compound, symmetry, method, separation between the lowest conduction band and the next one of the same spin [eV]
Hf4Co3FeO12, P-1, ML-r²SCAN+U, 0.05
lithium molybdenum fluoride Li2MoF5, C2/c, ML-r²SCAN+U, 0.05
magnesium rhodium cobalt oxide MgRhCo5O12, P1, ML-r²SCAN+U+rVV10, 0.15
magnesium gallium chromium sulfide MgGaCrS4, Imma, ML-DFT (r2SCAN), 0.10
magnesium vanadium yttrium oxide MgV3YO8, C2/m, ML-r²SCAN+U, 0.04
AuCrP2S6, C2, ML-r²SCAN+rVV10, 0.06
Tl2UCl6, C2/m, ML-r²SCAN+U, 0.04
Lu4FeOSe6, Pmn21, ML-DFT (r2SCAN), 0.05
rubidium silver cerium bromide RbAg2CeBr6, R3, ML-r²SCAN+U, 0.03
Tl2LiCrBr6, P-3m1, ML-r²SCAN+U+rVV10, 0.07
Cu2Fe6O20P3Zn, C2/c, ML-r²SCAN+U, 0.02
bismuth nickel niobium oxide BiNiNbO5, P-1, ML-r²SCAN+U, 0.05
Mn(BF4)2, Pnma, ML-r²SCAN+U, 0.00
potassium silver cobalt nitride K2AgCoN2, Pmmm, ML-DFT (r2SCAN), 0.11
Co3Li3Ni5O20V3, R-3, ML-r²SCAN+U, 0.03
Ag2Mn2O17Ru2Sr6, P6_3/mmc, ML-r²SCAN+U, 0.01
cesium copper vanadium oxide Cs2CuVO5, P2_1/m, ML-r²SCAN+U, 0.02
Cl17GeMnTi4Tl3, P1, ML-r²SCAN+U, 0.01
gadolinium europium oxide Gd3Eu5O12, I-43m, ML-DFT (r2SCAN), 0.01
FeH4Hf3O5, Pc, ML-r²SCAN+U+rVV10, 0.06
CePu3Th4Te4N8, C2/c, ML-DFT (r2SCAN), 0.01
Mn2ZrMoO8, Cmmm, ML-r²SCAN+U, 0.58
Be3Mn2HfO9, P63/mmc, ML-r²SCAN+U, 0.00
Ag2Cr2ZrS6, P-31m, ML-DFT (r2SCAN), 0.02
Rb3UBi5Se8S5, Fmm2, ML-r²SCAN+rVV10, 0.05
Ba6Cr2Ru9W5O44, R-3m, ML-r²SCAN+U, 0.01
sodium copper scandium fluoride Na2CuScF8, P-1, ML-DFT (r2SCAN), 0.48
cesium europium beryllium oxide CsEuBeO3, Cmcm, ML-DFT (r2SCAN), 0.04
Cl2Cu2Mo2O5, P-4, ML-DFT (r2SCAN), 0.02
thallium sodium uranium bromide TlNaUBr6, P-1, ML-r²SCAN+U, 0.01
B7Gd2H32O28Y7, P-1, ML-r²SCAN+rVV10, 0.03
RbTl2MnCl6, P-1, ML-r²SCAN+U+rVV10, 2.98